Zn2ZrO4 in C2/m, interstitial S; an ML model of the study of a defect (r²SCAN, against HSE06's band edges) (remark: further charges may be stable); defect's formation energy in mid-gap, under the growth that favours it 2.9 eV
In$_{6}$Al$_{4}$Ca$_{5}$Se$_{20}$ in Pnma; ML-r²SCAN+rVV10; shear modulus 21 GPa